Predictions of a model fitted to DFT for known or invented materials

Formula  Functional  Remark  Vt shift [V]
amorphous SiO2/HfO2 stack with an oxide layer whose cations are 75% tungsten and 25% niobium  ML-DFT-r2SCAN  a learned potential made the glass; this method failed a lab check; the HfO2 is largely crystalline  -0.204
amorphous SiO2/HfO2 with an oxide layer of Tm  ML-DFT-r2SCAN  a learned potential made the glass; this method failed a lab check; the HfO2 is largely crystalline  -0.244
amorphous SiO2/HfO2 stack with an oxide layer whose cations are 50% lutetium and 50% yttrium  ML-DFT-r2SCAN  a learned potential made the glass; this method failed a lab check; the HfO2 is largely crystalline  -0.312
amorphous SiO2/HfO2 stack with an oxide layer whose cations are 75% cerium and 25% calcium  ML-DFT-r2SCAN  a learned potential made the glass; this method failed a lab check; the HfO2 is largely crystalline  -0.546
amorphous SiO2/HfO2 stack with an oxide layer whose cations are 75% lanthanum and 25% beryllium  ML-DFT-r2SCAN  a learned potential made the glass; this method failed a lab check; the HfO2 is largely crystalline  -0.515
amorphous SiO2/HfO2 with an oxide layer of 75% Yb and 25% Gd  ML-DFT-r2SCAN  a learned potential made the glass; this method failed a lab check; the HfO2 is largely crystalline  -0.326
amorphous SiO2/HfO2 stack with an oxide layer whose cations are 50% vanadium and 50% radium  ML-DFT-r2SCAN  a learned potential made the glass; this method failed a lab check; the HfO2 is largely crystalline  -0.778
amorphous SiO2/HfO2 stack with an oxide layer whose cations are 75% europium and 25% yttrium  ML-DFT-r2SCAN  a learned potential made the glass; this method failed a lab check; the HfO2 is largely crystalline  -0.404
amorphous SiO2/HfO2 stack with an oxide layer whose cations are 50% aluminum and 50% germanium  ML-DFT-r2SCAN  a learned potential made the glass; this method failed a lab check; the HfO2 is largely crystalline  0.121
amorphous SiO2/HfO2 with an oxide layer of 50% La and 50% Lu, at 10.9×10¹⁴ cations/cm²  ML-DFT-r2SCAN  a learned potential made the glass; this method failed a lab check; the HfO2 is largely crystalline  -0.449
amorphous SiO2/HfO2 stack with an oxide layer whose cations are 75% germanium and 25% strontium  ML-DFT-r2SCAN  a learned potential made the glass; this method failed a lab check; the HfO2 is largely crystalline  -0.407
amorphous SiO2/HfO2 stack with an oxide layer whose cations are 75% tantalum and 25% gadolinium  ML-DFT-r2SCAN  a learned potential made the glass; this method failed a lab check; the HfO2 is largely crystalline  -0.173
amorphous SiO2/HfO2 with an oxide layer of 75% Ac and 25% Bi  ML-DFT-r2SCAN  a learned potential made the glass; this method failed a lab check; the HfO2 is largely crystalline  -0.742
a-SiO2/a-HfO2 (Bi oxide layer, 10.9×10¹⁴ cations cm⁻²)  ML-DFT-r2SCAN  a learned potential made the glass; this method failed a lab check; the HfO2 is largely crystalline  -0.719
a-SiO2/a-HfO2 (Ac oxide layer, 3.6×10¹⁴ cations cm⁻²)  ML-DFT-r2SCAN  a learned potential made the glass; this method failed a lab check; the HfO2 is largely crystalline  -0.599
amorphous SiO2/HfO2 stack with an oxide layer whose cations are 50% neodymium and 50% lithium  ML-DFT-r2SCAN  a learned potential made the glass; this method failed a lab check; the HfO2 is largely crystalline  -0.751